- GaAs/Si1−xSnx (x = 0.125) interface on a (001) In0.25Ga0.75As substrate: ML-HSE06 + spin-orbit coupling (remark: this method failed a lab check) conduction band offset Ec(Si0.875Sn0.125) − Ec(GaAs) -0.31 eV
- GaAs1−xPx (x = 0.1875)/HgxMg1−xS (x = 0.0625) interface on a (001) GaAs substrate: ML-HSE06 + spin-orbit coupling (remark: this method failed a lab check) conduction band offset Ec(Hg0.0625Mg0.9375S) − Ec(GaAs0.8125P0.1875) 0.09 eV
- InxGa1−xAs (x = 0.875)/AlSb interface on a (001) InAs0.9375P0.0625 substrate: ML-HSE06 + spin-orbit coupling (remark: this method failed a lab check) conduction band offset Ec(AlSb) − Ec(In0.875Ga0.125As) 1.34 eV
- GaAs1−xSbx (x = 0.25)/AlP interface on a (001) GaAs substrate: ML-HSE06 + spin-orbit coupling (remark: this method failed a lab check) conduction band offset Ec(AlP) − Ec(GaAs0.75Sb0.25) -0.38 eV
- Cd0.25Zn0.75O/Mg0.25Zn0.75O on Cd0.125Zn0.875O(0001): ML-HSE06 + spin-orbit coupling (remark: this method failed a lab check) conduction band offset Ec(Mg0.25Zn0.75O) − Ec(Cd0.25Zn0.75O) 0.87 eV
- Si1−xGex (x = 0.90625)/Ge1−xSnx (x = 0.03125) interface on a (110) Si0.875Sn0.125 substrate: ML-HSE06 + spin-orbit coupling (remark: this method failed a lab check) conduction band offset Ec(Ge0.96875Sn0.03125) − Ec(Si0.09375Ge0.90625) -0.08 eV
- Cd0.4375Mg0.5625S0.9375Se0.0625/InxGa1−xAs (x = 0.5) interface on a (001) In0.8125Ga0.1875As0.3125P0.6875 substrate: ML-HSE06 + spin-orbit coupling (remark: this method failed a lab check) conduction band offset Ec(In0.5Ga0.5As) − Ec(Cd0.4375Mg0.5625S0.9375Se0.0625) -0.57 eV
- AlSb/MgS1−xTex (x = 0.5625) interface on a (001) AlSb substrate: ML-HSE06 + spin-orbit coupling (remark: this method failed a lab check) conduction band offset Ec(MgS0.4375Te0.5625) − Ec(AlSb) -0.10 eV
- Ge/Si0.4375Ge0.53125Sn0.03125 interface on a (001) Si0.3125Ge0.6875 substrate: ML-HSE06 + spin-orbit coupling (remark: this method failed a lab check) conduction band offset Ec(Si0.4375Ge0.53125Sn0.03125) − Ec(Ge) -0.17 eV
- Al0.125Ga0.875As0.375P0.625/GaAs1−xPx (x = 0.0625) interface on a (001) GaAs substrate: ML-HSE06 + spin-orbit coupling (remark: this method failed a lab check) conduction band offset Ec(GaAs0.9375P0.0625) − Ec(Al0.125Ga0.875As0.375P0.625) -0.16 eV
- AlAs1−xPx (x = 0.25)/Si1−xGex (x = 0.53125) interface on a (110) Ge substrate: ML-HSE06 + spin-orbit coupling (remark: this method failed a lab check) conduction band offset Ec(Si0.46875Ge0.53125) − Ec(AlAs0.75P0.25) -0.05 eV
- In0.0625Ga0.9375As/AlAs0.6875P0.3125 on In0.125Ga0.875As(001): ML-HSE06 + spin-orbit coupling (remark: this method failed a lab check) conduction band offset Ec(AlAs0.6875P0.3125) − Ec(In0.0625Ga0.9375As) 0.09 eV
- InAs0.5625P0.4375/AlAs0.4375P0.5625 on AlAs(001): ML-HSE06 + spin-orbit coupling (remark: this method failed a lab check) conduction band offset Ec(AlAs0.4375P0.5625) − Ec(InAs0.5625P0.4375) 0.31 eV
- In0.6875Ga0.3125As0.4375P0.5625/ZnxCd1−xSe (x = 0.5) interface on a (001) InP substrate: ML-HSE06 + spin-orbit coupling (remark: this method failed a lab check) conduction band offset Ec(Zn0.5Cd0.5Se) − Ec(In0.6875Ga0.3125As0.4375P0.5625) 0.10 eV
- ZnS1−xSex (x = 0.8125)/GaP interface on a (001) InAs substrate: ML-HSE06 + spin-orbit coupling (remark: this method failed a lab check) conduction band offset Ec(GaP) − Ec(ZnS0.1875Se0.8125) -0.25 eV
- InxGa1−xSb (x = 0.5)/In0.6875Al0.3125As0.1875Sb0.8125 interface on a (001) InP substrate: ML-HSE06 + spin-orbit coupling (remark: this method failed a lab check) conduction band offset Ec(In0.6875Al0.3125As0.1875Sb0.8125) − Ec(In0.5Ga0.5Sb) 0.03 eV
- ZnxCd1−xSe (x = 0.1875)/InxAl1−xAs (x = 0.875) interface on a (001) Zn0.625Cd0.375Se substrate: ML-HSE06 + spin-orbit coupling (remark: this method failed a lab check) conduction band offset Ec(In0.875Al0.125As) − Ec(Zn0.1875Cd0.8125Se) -0.01 eV
- GaAs1−xSbx (x = 0.375)/CdS interface on a (001) GaAs substrate: ML-HSE06 + spin-orbit coupling (remark: this method failed a lab check) conduction band offset Ec(CdS) − Ec(GaAs0.625Sb0.375) -0.66 eV
- Al0.5Ga0.5N/In0.25Al0.75N on Al0.25Ga0.75N(10−10): ML-HSE06 + spin-orbit coupling (remark: this method failed a lab check) conduction band offset Ec(In0.25Al0.75N) − Ec(Al0.5Ga0.5N) -0.53 eV
- MgxZn1−xO (x = 0.125)/InxGa1−xN (x = 0.0625) interface on a (0001) GaN substrate: ML-HSE06 + spin-orbit coupling (remark: this method failed a lab check) conduction band offset Ec(In0.0625Ga0.9375N) − Ec(Mg0.125Zn0.875O) 0.01 eV
- In0.8125Ga0.1875P/In0.125Ga0.875As0.125Sb0.875 on InP(001): ML-HSE06 + spin-orbit coupling (remark: this method failed a lab check) conduction band offset Ec(In0.125Ga0.875As0.125Sb0.875) − Ec(In0.8125Ga0.1875P) 0.33 eV
- AlSb/Zn0.625Cd0.375S0.125Se0.875 interface on a (001) AlSb substrate: ML-HSE06 + spin-orbit coupling (remark: this method failed a lab check) conduction band offset Ec(Zn0.625Cd0.375S0.125Se0.875) − Ec(AlSb) -1.09 eV
- AlxGa1−xN (x = 0.3125)/InxAl1−xN (x = 0.0625) interface on a (10−10) GaN substrate: ML-HSE06 + spin-orbit coupling (remark: this method failed a lab check) conduction band offset Ec(In0.0625Al0.9375N) − Ec(Al0.3125Ga0.6875N) 0.51 eV
- AlAs0.5Sb0.5/Al0.4375Ga0.5625As0.25Sb0.75 on InP(001): ML-HSE06 + spin-orbit coupling (remark: this method failed a lab check) conduction band offset Ec(Al0.4375Ga0.5625As0.25Sb0.75) − Ec(AlAs0.5Sb0.5) 0.16 eV
- Zn0.25Cd0.75Se/Cd0.5625Mg0.4375S0.5625Se0.4375 on Zn0.125Cd0.875Se(001): ML-HSE06 + spin-orbit coupling (remark: this method failed a lab check) conduction band offset Ec(Cd0.5625Mg0.4375S0.5625Se0.4375) − Ec(Zn0.25Cd0.75Se) 0.44 eV
- In0.75Al0.25As0.1875P0.8125/In0.25Al0.375Ga0.375As0.375P0.625 interface on a (110) GaP0.25Sb0.75 substrate: ML-HSE06 + spin-orbit coupling (remark: this method failed a lab check) conduction band offset Ec(In0.25Al0.375Ga0.375As0.375P0.625) − Ec(In0.75Al0.25As0.1875P0.8125) 0.06 eV
- In0.4375Al0.4375Ga0.125As0.25P0.75/InxAl1−xSb (x = 0.125) interface on a (001) Zn0.5Cd0.5Se substrate: ML-HSE06 + spin-orbit coupling (remark: this method failed a lab check) conduction band offset Ec(In0.125Al0.875Sb) − Ec(In0.4375Al0.4375Ga0.125As0.25P0.75) 0.13 eV
- AlAs0.3125Sb0.6875/Hg0.25Cd0.75S0.9375Se0.0625 on In0.8125Ga0.1875As(001): ML-HSE06 + spin-orbit coupling (remark: this method failed a lab check) conduction band offset Ec(Hg0.25Cd0.75S0.9375Se0.0625) − Ec(AlAs0.3125Sb0.6875) -1.22 eV
- AlxGa1−xSb (x = 0.875)/InP interface on a (001) InP substrate: ML-HSE06 + spin-orbit coupling (remark: this method failed a lab check) conduction band offset Ec(InP) − Ec(Al0.875Ga0.125Sb) -0.57 eV
- InxGa1−xP (x = 0.6875)/InAs interface on a (001) In0.5Al0.5As substrate: ML-HSE06 + spin-orbit coupling (remark: this method failed a lab check) conduction band offset Ec(InAs) − Ec(In0.6875Ga0.3125P) -0.55 eV
- InAs/In0.4375Ga0.5625As0.125Sb0.875 interface on a (001) Zn0.25Cd0.75Se substrate: ML-HSE06 + spin-orbit coupling (remark: this method failed a lab check) conduction band offset Ec(In0.4375Ga0.5625As0.125Sb0.875) − Ec(InAs) 0.73 eV
- ZnO/AlxGa1−xN (x = 0.0625) interface on a (0001) GaN substrate: ML-HSE06 + spin-orbit coupling (remark: this method failed a lab check) conduction band offset Ec(Al0.0625Ga0.9375N) − Ec(ZnO) 0.43 eV